LiScO2 (space group I-42d), (100) surface | ML-r2SCAN | ΔE_H* (r2SCAN) 0.50 eV